Estimates from a network trained on simulations for possibly hypothetical materials (not calculations).

When a Cu5Sc3In2O10(1-10) slab [P-1, triclinic] (from the bulk band edges) is calculated with ML-HSE06, the ionization energy is 5.59 eV.
When glassy Ga–Te–Se (33 at.% Ga, 59 at.% Te and 8 at.% Se) is calculated with ML-r2SCAN+rVV10 (remark: a learned potential made the glass), the Young's modulus is 26.2 GPa.
When a Rh3Ge(001) slab [P4/mmm, tetragonal] is calculated with ML-r2SCAN, the surface energy is 2.02 J/m2.
We ran ML-r2SCAN on Mo2As6In [C2/m, monoclinic] and found that its estimated band gap is 0.00 eV.